According to ML-r2SCAN and r2SCAN+rVV10, silver indium aluminum telluride (Ag2InAlTe4) (Pmn2_1) has an optical dielectric constant of 8.5.
According to ML-r2SCAN and HSE06, SrCu(CO3)F2 (Pbcm) has an εs of 8.9.